orthorhombic Mg$_{2}$TiO$_{2}$(BO$_{3}$) (Pbam), (100) face
functional: ML-r2SCAN+U+rVV10
E$_{vac}$ − E$_{VBM}$: 3.4 eV

hexagonal AsCo$_{3}$ (P6$_{3}$/mmc)
functional: ML-r2SCAN meta-GGA
intrinsic resistivity at 300 K: 36 μΩ·cm

orthorhombic K$_{3}$AsSe$_{2}$S$_{2}$ (Pnma), (010) face
functional: ML-r2SCAN meta-GGA
E$_{vac}$ − E$_{VBM}$: 4.4 eV

trigonal barium copper palladium fluoride (BaCuPdF$_{6}$) (P312)
functional: ML-r2SCAN meta-GGA
conduction-band effective mass: 30 m0

triclinic SiHg$_{8}$SbAs$_{2}$ (P$\bar{1}$), (111) face
functional: ML-r2SCAN+rVV10
γ$_{surf}$: 0.4 J/m²

amorphous S22Sb11Se67
functional: ML-r2SCAN+D3
remark: a learned potential made the glass
formation energy per atom: 0.0 eV/atom

trigonal Sn$_{3}$Te$_{2}$S (P3m1)
functional: ML-HSE06 with spin-orbit coupling where it matters, over all directions
conduction-band effective mass: 0.20 m0

Pd3Au2Al (Cmmm), (010) surface
functional: ML-RPBE
O adsorption energy (RPBE): 2.5 eV